Task: estimate the ML-r2SCAN+rVV10 result for CsMgNpTe3 (space group C2, no. 5) (remark: without LO-TO splitting).
Answer: highest optical phonon frequency at Γ 257 1/cm